Compound; Space group; Functional; B0 [GPa]
TiRu3; Pm-3m; ML-DFT (r2SCAN); 265
In8Pb2Sn; I4/mmm; ML-DFT (r2SCAN); 41
K2Li4S3; C2/m; ML-DFT (r2SCAN); 30
Al17Ga2Ag2; R-3; ML-DFT (r2SCAN); 88
PbTiSnO6; P42nm; ML-DFT (r2SCAN); 190
CsSiBO4; Pna21; ML-r²SCAN+rVV10; 76
Ca3Fe2NiO6; P-1; ML-r²SCAN+U; 135
HfTi2In; Cmcm; ML-DFT (r2SCAN); 108